Approximate values: calculated results with some random noise added.

The binding energy Eb for p-type limit, EF = Ev (positive if bound) that approximate HSE06 assigns to P substituting for Si adjacent to B substituting for Si in beta-Si3N4 (P63/m, No. 176) is about 0.8 eV.
Question: For a vacancy on the O sublattice adjacent to Ca substituting for Zr in m-ZrO2, what is the binding energy Eb for EF = Ev + Eg/2 (positive if bound) in approximate HSE06? Answer: about 1.43 eV.
We consider Ge substituting for Y adjacent to Ge substituting for Y in cubic Y2O3 (Ia-3, No. 206), for which the approximate PBE0 binding energy Eb for Ge(Y)• + Ge(Y)• -> (Ge(Y)–Ge(Y))•• (positive if bound) is about 0.02 eV.
When Si substituting for Ga adjacent to Mg substituting for Ga in monoclinic Ga2O3 is treated with approximate HSE06, the binding energy Eb for EF = Ev + Eg/2 (positive if bound) is 0.40 eV.
For reference, the approximate r²SCAN binding energy Eb for In(Hf)′ + S(O)•• -> (In(Hf)–S(O))• (positive if bound) for S substituting for O adjacent to In substituting for Hf in m-HfO2 (remark: a level of In_Hf–S_O may be missing) is 1.00 eV.
